Estimated by a model fitted to DFT

| Compound | Theory | Work of separation W_sep [J m⁻²] |
|---|---|---|
| Pa-3 PdAs2 (110)/I41md NbP (001) stack | ML-estimated r2SCAN+rVV10 | 3.16 |
| I4/mcm Mo2B (001)/Pm-3m YZn (100) stack | ML-estimated r2SCAN+rVV10 | 3.97 |